Estimated by a model fitted to DFT

Formula	Method	Remark	Work of separation [J/m2]
P6/mmm YB2(11-20) on Cmcm SnSe(111)	ML-r²SCAN+rVV10	this method failed a lab check: work of separation	2.08
Al(100)/TaAs2(10-1)	ML-r²SCAN+rVV10	-	1.47
CuZn(110)/Al-terminated γ-LiAlO2-type LiAlO2(101) interface	ML-r²SCAN+rVV10	this method failed a lab check: a work of adhesion's change between two substrates	1.26
Nb5Te4(100)/K2Te(111)	ML-r²SCAN+rVV10	this method failed a lab check: work of separation	0.21
P213 CoSi(111) on Pm-3m TmIn3(111)	ML-r²SCAN+rVV10	-	3.03
Pr(0001)/SrCu2O2(100)	ML-r²SCAN+rVV10	this method failed a lab check: work of separation	1.7
LaRh2(111)/LaGaO3(110)	ML-r²SCAN+rVV10	this method failed a lab check: work of separation	2.25
Pm-3m AuZn(110) on Pbcn BiVO4(010)	ML-r²SCAN+rVV10	this method failed a lab check: work of separation	0.81
CoAl(110)/wurtzite-type GaN(10−10) interface	ML-r²SCAN+rVV10	this method failed its lab check	2.22
Ti8C5(0001)/CuTe(001)	ML-r²SCAN+rVV10	-	2.58
Pm-3m YbHg(110) on Cmcm CaAg(001)	ML-r²SCAN+rVV10	-	1.54
CuTe(001)/tetragonal GeO2(100)	ML-r²SCAN+rVV10	this method failed a lab check: work of separation	0.26
Ta2N(0001)/InSe(0001) [P-6m2]	ML-r²SCAN+rVV10	this method failed a lab check: work of separation	1.98
fcc Co(100)/WN(0001)	ML-r²SCAN+rVV10	-	6.23
tetragonal BaTiO3(100)/CaGa2As2(10-14)	ML-r²SCAN+rVV10	-	1.14
Pnma ThSe2(101) on I-42d CuInTe2(110)	ML-r²SCAN+rVV10	-	0.53
Fm-3m CoSi2(111) on Pm-3m NdB6(111)	ML-r²SCAN+rVV10	-	1.97
ScGe(001)/cubic GaN(110)	ML-r²SCAN+rVV10	this method failed a lab check: work of separation	2.08
Bi(0001)/V-terminated cubic perovskite-type SrVO3(001) interface	ML-r²SCAN+rVV10	this method has passed no lab check, and failed one on pairs that react	0.57
Cu(100)/SrMg(110)	ML-r²SCAN+rVV10	-	2.07
CuScO2(11-20)/tetragonal PbTiO3(100)	ML-r²SCAN+rVV10	-	1.74
Ag(111)/BaGeO3(001)	ML-r²SCAN+rVV10	this method failed a lab check: work of separation	0.58
TaNi2(110)/Hf3Si2(111)	ML-r²SCAN+rVV10	-	4.03
V2O5(001)/KAuO2(011)	ML-r²SCAN+rVV10	-	0.52
Nb(100)/BAs(110)	ML-r²SCAN+rVV10	this method failed a lab check: work of separation	3.15
Ti3SiC2(0001)/RuO2(101)	ML-r²SCAN+rVV10	-	5.64
Ru(0001)/PtSi(011)	ML-r²SCAN+rVV10	-	3.71
YB12(110)/rhombohedral LaAlO3(10-14)	ML-r²SCAN+rVV10	this method failed a lab check: work of separation	2.42
MgAu(111)/PaAs2(001)	ML-r²SCAN+rVV10	-	1.43
Ca2Sn(001)/NaYS2(0001)	ML-r²SCAN+rVV10	-	0.62
Ti3AlC(110)/SrIn2P2(10-10)	ML-r²SCAN+rVV10	this method failed a lab check: work of separation	1.86
Dy(0001)/Ti6Ge5(010)	ML-r²SCAN+rVV10	-	2.86